Surrogate-model predictions

compound & symmetry & system & functional & remark & thermodynamic 0/-1 level above the valence band [eV] \\
\hline
4H-SiC & P63mc & antimony in place of one carbon atom beside a Mg_Si substitution & surrogate HSE06 & shallow levels aren't counted & 1.53 \\